GdY3O6 (space group C2, no. 5) | ML-GW (G₀W₀@r²SCAN) | estimated electronic band gap: 6.09 eV
TlRe8Te8Si8Cl31 (space group P1, no. 1) | ML-HSE06+D3 | estimated electronic band gap: 2.19 eV
Na2MnO3 (space group Cmcm, no. 63) | ML-HSE06 | estimated electronic band gap: 2.92 eV
CaZn3Cd4O8 (space group C2/m, no. 12) | ML-HSE06 | estimated electronic band gap: 1.76 eV
K3YAc2Se6 (space group C2/m) | ML-DD-r²SCANH with spin-orbit coupling | estimated electronic band gap: 3.77 eV
ZnCoCu4GeO7 (space group Pmmm, no. 47) | ML-HSE06 | estimated electronic band gap: 2.10 eV
K3Rb3TcGeO6 (space group P1, no. 1) | ML-HSE06 | estimated electronic band gap: 2.32 eV
KSb2O4(PO4) (space group C2/c) | ML-HSE06 | estimated electronic band gap: 4.33 eV